Pd2Ge (10-10) (P-62m) contact to Si (110) (Fd-3m), coincidence cell 4
functional: ML-r²SCAN+rVV10 with HSE06 band edges
remark: this method failed a lab check
n-type SBH: 0.68 eV